Machine-learning estimates, not calculations

ML-estimated hybrid DFT (HSE06) gives F$_\text{O}$-Ni$_\text{Ga}$ in β-Ga$_2$O$_3$ in C2/m a binding energy E$_b$ (> 0 is attractive) for neutral pair from neutral constituents of 3.5 eV.